| Compound | Symmetry | Case | Method | Remark | Result |
|---|---|---|---|---|---|
| CaLaN4 | I41/amd | - | ML-rev-vdW-DF2 | - | predicted energy band gap 0.00 eV |
| Li6MgAl2 | R-3m | - | ML-r2SCAN | - | plasma frequency ωp 5.01 eV |
| Ir(111)/1L TiS3 | - | - | ML-r²SCAN+rVV10 | - | unrelaxed work of separation W_sep 2.11 J m-2 |
| Sc2LaGe | P21/m | point defect V_{La}⁰, μ_La at the La-rich limit | ML-r2SCAN | - | E_form 1.99 eV |
| AlSb on amorphous ZrO2 with 7 O/nm² between them | - | - | ML-r2SCAN | a learned potential made the glass | unrelaxed work of separation 3.21 J m-2 |
| MnSi12(110) | Im-3 | - | ML-r2SCAN | - | ΔE_F* (r2SCAN) -1.52 eV |
| Fd-3m HfW2(100) on Fd-3m Y2Ti2O7(100) | - | - | ML-r²SCAN+rVV10 with HSE06 band edges | this method failed a lab check | n-type Schottky barrier 0.51 eV |
| Zr3Mn4Si4 | Immm | - | ML-r2SCAN | - | plasma frequency ωp 1.88 eV |
| NbO/GaP(100) | - | - | ML-r²SCAN with HSE06 band edges | this method failed a lab check | n-type Schottky barrier 1.23 eV |
| Zr3Ir/SiGe(110) | - | - | ML-r²SCAN with HSE06 band edges | this method failed a lab check | n-type Schottky barrier 0.53 eV |
| cadmium diarsenide(001) | I4122 | - | ML-r²SCAN+rVV10 | - | surface energy 0.67 J m-2 |
| InxGa1−xP (x = 0.3125)–In0.1875Al0.1875Ga0.625As heterointerface, strained to Ge (110) | - | - | ML-HSE06 with spin–orbit coupling | this method failed a lab check | valence band step from In0.1875Al0.1875Ga0.625As to In0.3125Ga0.6875P -0.43 eV |